crystal & space group & theory & c_v at 298 K [kJ/(kg K)] \\
\hline
cubic Bi2NiS4 & Fd-3m & ML-r2SCAN+rVV10 & 0.272 \\
trigonal AgCaCrF6 & P-31c & ML-r2SCAN+U & 0.610 \\
hexagonal MnFeIn2O6 & P-6m2 & ML-r2SCAN+U & 0.452 \\
Cu(BrO3)(OH) & Pnma & ML-r2SCAN+rVV10 & 0.569 \\
trigonal LiCaRuF6 & P-31c & ML-r2SCAN+U & 0.722 \\
triclinic CoScF6 & P-1 & ML-r2SCAN+U & 0.767 \\
Cu2ZnSiS4 & Pc & ML-r2SCAN & 0.501 \\
cubic LiHfPtAl & F-43m & ML-r2SCAN & 0.213 \\